Calculated results with some random noise added

approximate HSE06 hybrid DFT gives a complex of an interstitial lithium atom and nitrogen incorporated on the oxygen sublattice (Li_i–N_O) in monoclinic HfO2 in P2_1/c (remark: some electrons of N_O–Li_i(-2) may be the host's own; some electrons of Li_i(-1) may be the host's own) an E_bind (Fermi level at the conduction band minimum, > 0 is attractive) of 0.39 eV.

approximate HSE06 hybrid DFT gives a complex of zirconium incorporated on the aluminum sublattice and sulfur incorporated on the nitrogen sublattice (Zr_Al–S_N) in wurtzite AlN in P6_3mc an E_bind (S_N^+1 + Zr_Al^0 ⇌ (S_N-Zr_Al)^+1, > 0 is attractive) of 0.46 eV.

approximate HSE06 hybrid DFT predicts that Si on Sc's site next to Si on Sc's site in cubic Sc2O3 in Ia-3 has a transition level (0/−2) above Ev of 5.62 eV.

approximate HSE06 hybrid DFT predicts that Pt migration by the interstitial mechanism in Ga2O3 in C2/m (β-phase, charge +2) has a migration energy barrier along the [0 1 0] direction of 1.79 eV.

approximate HSE06 hybrid DFT gives phosphorus incorporated on the silicon sublattice (P_Si) in zircon-type HfSiO4 a transition level (+1/−1) above Ev of 5.79 eV.

approximate HSE06 hybrid DFT gives As on Ge's site next to As on Ge's site in rutile GeO2 in P42/mnm (remark: at or just beyond a band edge in HSE06) a transition level (0/−2) above Ev of 3.63 eV.

approximate r2SCAN meta-GGA predicts that fluorine diffusing interstitially in Si in Fd-3m (diamond-cubic, q = +1) (remark: At the lowest form or the saddle a carrier is only weakly bound, and spreads over much of the supercell) has a migration barrier for 3D percolation of 1.56 eV.

approximate HSE06 hybrid DFT gives a complex of magnesium incorporated on the silicon sublattice and aluminum incorporated on the silicon sublattice (Mg_Si–Al_Si) in α-quartz SiO2 (remark: the host may rearrange around Al_Si–Mg_Si(0); the host may rearrange around Mg_Si(0)) an E_bind (neutral defects, > 0 is attractive) of 2.63 eV.

approximate HSE06 hybrid DFT predicts that a complex of gallium incorporated on the hafnium sublattice and carbon incorporated on the oxygen sublattice (Ga_Hf–C_O) in HfZrO4 in Pc (an ordered alloy) (remark: the host may rearrange around C_O(+4)) has an E_bind (C_O^+4 + Ga_Hf^-1 ⇌ (C_O-Ga_Hf)^+3, > 0 is attractive) of 3.27 eV.

approximate HSE06 hybrid DFT gives a complex of tungsten incorporated on the indium sublattice and germanium incorporated on the indium sublattice (W_In–Ge_In) in bixbyite In2O3 in Ia-3 an E_bind (neutral defects, > 0 is attractive) of -0.58 eV.

approximate HSE06 hybrid DFT predicts that a complex of an interstitial hydrogen atom and an aluminum-site vacancy (H_i–V_Al) in zinc-blende AlAs in F-43m (remark: v_Al–H_i can rearrange into a lower defect; v_Al can rearrange into a lower defect) has an E_bind (Fermi level in the middle of the gap, > 0 is attractive) of 2.16 eV.

approximate HSE06 hybrid DFT gives a complex of silicon incorporated on the arsenic sublattice and beryllium incorporated on the boron sublattice (Si_As–Be_B) in cubic BAs an acceptor level (0/−1) above Ev of 0.37 eV.

approximate r2SCAN meta-GGA predicts that diffusion of boron-site gallium via boron vacancies in BN in F-43m (zinc-blende, q = -3) has a migration barrier for 3D percolation of 3.35 eV.

approximate HSE06 hybrid DFT gives N on O's site next to Y on Zr's site in ZrSiO4 in I41/amd an acceptor level (0/−1) below Ec of 4.01 eV.

approximate r2SCAN meta-GGA gives Zn migration by the interstitial mechanism in ZrO2 in P21/c (monoclinic, charge 0) a barrier to migration along, but not necessarily only along, [0 1 0] of 2.81 eV.

approximate HSE06 hybrid DFT gives Te on P's site next to interstitial H in zinc-blende GaP in F-43m an E_bind (Fermi level in the middle of the gap, > 0 is attractive) of 0.5 eV.

approximate HSE06 hybrid DFT gives a complex of magnesium incorporated on the silicon sublattice and magnesium incorporated on the silicon sublattice (Mg_Si–Mg_Si) in 4H-SiC (remark: Mg_Si–Mg_Si can rearrange into a lower defect) an E_bind (Mg_Si^0 + Mg_Si^0 ⇌ (Mg_Si-Mg_Si)^0, > 0 is attractive) of 0.56 eV.

approximate HSE06 hybrid DFT gives Cd on In's site next to Mg on In's site in zinc-blende InP in F-43m an E_bind (Cd_In^-1 + Mg_In^-1 ⇌ (Cd_In-Mg_In)^-2, > 0 is attractive) of -0.08 eV.

approximate HSE06 hybrid DFT predicts that zirconium diffusing interstitially in GaAs in F-43m (zinc-blende, q = +2, unpaired electrons: 2) (remark: The search reached its limit of time before it had tried every likely hop, so a lower path is likelier than usual; If the spin changes on the way, to 0 unpaired electrons, the barrier in r2SCAN could be as low as 1.20 eV; If the spin changes on the way, to 0 unpaired electrons, the barrier in HSE06 could be as low as 1.32 eV) has a migration barrier for 3D percolation of 2.04 eV.

approximate HSE06 hybrid DFT predicts that a complex of the vacancy and beryllium on a lattice site (V_C–Be_C) in diamond (C) has a double acceptor level (−1/−2) above Ev of 2.86 eV.

approximate HSE06 hybrid DFT predicts that a complex of a sulfur-site vacancy and carbon incorporated on the sulfur sublattice (V_S–C_S) in 2H-WS2 in P6_3/mmc has an E_bind (Fermi level in the middle of the gap, > 0 is attractive) of 1.47 eV.